Properties predicted by machine learning for real and hypothetical materials (not first-principles results).

With ML-r2SCAN meta-GGA, we obtain for Y₅Ti₆Mn₃Ge₁₀ (P4/mbm, no. 127) a permittivity at 633 nm (ε2) of 18.7.